{"compound": "LaYV₂Co₂", "space_group": "I4mm", "method": "ML-r²SCAN", "average volume per atom [Å³/atom]": 19}
{"compound": "Ca₃GeC", "space_group": "Pm3̄m", "method": "ML-r²SCAN", "average volume per atom [Å³/atom]": 24}